To the reader: each result here is what a machine-learned model estimates the named functional would give, not a calculation or measurement. Some random noise has been added.

The relaxed adhesion energy (work per area to split the interface, minimized over which surface keeps the impurity) for ZrSi2(001) coated with In(101), with Cr at 0.55 monolayer coverage at the boundary (remark: not checked against measurements), according to estimated r²SCAN, is 1.64 J/m^2.
The estimated HSE association energy (neutral defects, positive means attraction) for a Cu substitutional next to an Y substitutional in diamond cubic Si (Fd3̄m) is 2.25 eV.
In estimated HSE, the binding energy E$_b$ for neutral defects (energy released on pairing) associated with P on N's site next to interstitial Cl in wurtzite GaN (P63mc) is about 0.71 eV.
Evaluating the work of separation (relaxed separated slabs minus the joined interface, per unit area, with the impurity on its preferred side) for a film of Sn(100) on HfSi2(111) with 5.3 atoms of B per square nanometre at the interface (remark: not checked against measurements) with estimated r²SCAN gives 0.62 J/m^2.
At the estimated HSE level, the binding energy for neutral pair from neutral constituents (isolated defects minus complex) for Cu on Ge's site next to F on Si's site in zinc-blende SiGe (F-43m, an ordered alloy) is 2.0 eV.
[estimated HSE] The binding energy E_b (isolated defects minus complex) for neutral pair from neutral constituents for interstitial lithium adjacent to an oxygen monovacancy in C-type Sc2O3 is about 0.6 eV.
If estimated HSE is used for a Ga-for-Si substitution paired with an O-site vacancy in sinoite (disilicon dinitride oxide), the resulting pairing energy for neutral defects (positive if bound) is 3.4 eV.
What does estimated HSE give for the trapping energy (energy released when the neutral cluster binds one more neutral interstitial) of one Ta atom in an interstitial position held at a cluster of one Mg substituted next to a vacancy in α-Ge? 2.7 eV.
For the (Hf_Si–Au_Si) defect complex in zincblende Si0.5Ge0.5 (alloy with ordered site occupancy), estimated HSE gives the Eb for neutral defects (energy cost of separating the pair) as 1.02 eV.
Modelling an arsenic–vacancy defect pair (As$_\text{Zr}$–v$_\text{Hf}$) in ordered Hf$_{0.5}$Zr$_{0.5}$O$_2$ (Pc, #7, ordered mixed crystal) with estimated HSE, one finds that the binding energy (positive if they attract) (between neutral defects) is 4.2 eV.
The minimum segregation energy (interface minus semiconductor interior, at the most favourable site) that estimated r²SCAN assigns to the Sb/Si(100) interface with substitutional P (remark: an idealized interface) is -0.5 eV.
According to estimated r²SCAN, the relaxed interfacial work of separation for the Mo(110)/YF3(010) junction incorporating 4.8 atoms of C per square nanometre (remark: not checked against measurements) equals 0.3 J/m^2.
